triclinic ordered Li3Ta0.5Nb0.5Te4 in #2 by ML-r2SCAN+rVV10, without spin-orbit coupling, averaged at 300 K, over all directions => mean hole mass 0.74 mₑ